Within ML-r²SCAN, the (10-10) surface of Rb3ScSi2O7 (P63/mmc) (from the bulk band edges) is found to have an ionisation energy of 4.27 eV.